formula	space group	theory	longitudinal acoustic velocity [km/s]
ScPdSn	P63mc	ML-DFT (r2SCAN)	4.65
Sc4C3Ga	R-3m	ML-DFT (r2SCAN)	7.34
Y3LaSn2C	Immm	ML-DFT (r2SCAN)	4.72
LaPd4B	P6/mmm	ML-DFT (r2SCAN)	4.75
InGaCu2Pd2Pt2	F-43m	ML-DFT (r2SCAN)	4.02
LaCoAl4	Pmma	ML-DFT (r2SCAN)	6.18
ordered Hf0.25Zr0.75Ga2	P3m1	ML-DFT (r2SCAN)	5.33
ScIr2P2	I4/mmm	ML-DFT (r2SCAN)	5.39
BaAuBi3	Pmn21	ML-DFT (r2SCAN)	2.36
Cr2InSi	P21/m	ML-DFT (r2SCAN)	4.92
La2ScPdRhO4	P-6m2	ML-DFT (r2SCAN)	5.30
AlZrAsO6	P42nm	ML-DFT (r2SCAN)	8.62